{"compound": "amorphous Zr78Al22 oxide", "method": "ML-r²SCAN", "remark": "a learned potential made the glass", "ε_s": 21}
{"compound": "amorphous Zr0.6Y0.16Ti0.15Si0.09O1.92", "method": "ML-r²SCAN", "remark": "a learned potential made the glass", "ε_s": 21}
{"compound": "amorphous Nb43Y38La19 oxide", "method": "ML-r²SCAN", "remark": "a learned potential made the glass", "ε_s": 22}
{"compound": "amorphous W0.6Sn0.25Ti0.15O2.6", "method": "ML-r²SCAN", "remark": "a learned potential made the glass", "ε_s": 12}
{"compound": "amorphous Si55Au38P7 oxide", "method": "ML-r²SCAN", "remark": "a learned potential made the glass", "ε_s": 6.5}
{"compound": "amorphous Sn0.33Li0.32Nb0.3Ga0.05O1.645", "method": "ML-r²SCAN", "remark": "a learned potential made the glass", "ε_s": 16}
{"compound": "amorphous Zr54Hf43La3 oxynitride with 35% N", "method": "ML-r²SCAN", "remark": "a learned potential made the glass", "ε_s": 26}
{"compound": "amorphous Bi36Zn9Te55", "method": "ML-r²SCAN", "remark": "a learned potential made the glass", "ε_s": 33}